Calculated results with some random noise added

With approximate HSE06, we obtain for the 0 state of Si-site O with an adjacent Si vacancy in 3C-SiC (unpaired electrons: 2) (remark: The search reached its limit of time before it had tried every likely hop, so a lower path is likelier than usual; In r2SCAN the search met a form with two or more host atoms on other elements' sites, 4.7 eV under the path's top; The r2SCAN search in 128 sites also met a path whose top is at only about 6.1 eV; If the spin changes on the way, to 0 unpaired electrons, the barrier in r2SCAN could be as low as 4.90 eV, or lower if opposite spins part; If the spin changes on the way, to 0 unpaired electrons, the barrier in HSE06 could be as low as 5.23 eV, or lower if opposite spins part; In r2SCAN, in the smaller cell, this record's own spin lies at only 5.03 eV at the highest saddle of the path with 0 unpaired electrons) an energy barrier for diffusion (excluding formation) (in all three dimensions) of 6.67 eV.
Calculations on N on O's site next to Ta on Hf's site in monoclinic HfO2 with approximate HSE06 (remark: the host may rearrange around N_O–Ta_Hf(+5)) yield a ε(+5/+3) measured down from the conduction band edge of 5.08 eV.